Rough figures, taken from calculations and perturbed at random

Calculations on a vacancy on the oxygen site beside niobium substituting for hafnium in monoclinic HfO2 with approximate HSE06 yield a binding energy (attraction positive) for Nb_Hf(0) + v_O(+1) → Nb_Hf–v_O(+1) of 0.62 eV. Calculations on a complex of substitutional B on the Si sublattice and a Ge_Si substitution in 4H-SiC with approximate HSE06 yield a binding energy (positive if they attract) (B_Si(0) + Ge_Si(0) → B_Si–Ge_Si(0)) of 0.07 eV. With approximate HSE06, we obtain for the Zn_Ga-Li_i pair in β-Ga2O3 a complex binding energy with E_F at mid-gap of 0.7 eV.